# Properties predicted by machine learning for known or invented materials (not simulated directly)

ML-r²SCAN predicts that the (1 0 -1) CuMnO8P2 surface (No. 11) has an E_surf of 0.5 J/m^2.
ML-r²SCAN predicts that the (0 1 0) Co2O6PtTl surface (No. 63) has an E_surf of 0.2 J/m^2.
ML-r2SCAN+rVV10 predicts that the (4 0 -1) At2ClGd surface (No. 12) has an E_surf of 0.1 J/m^2.
ML-r²SCAN predicts that the (0001) surface of Nb2MnFe3 (R-3m) has an E_surf of 2.7 J/m^2.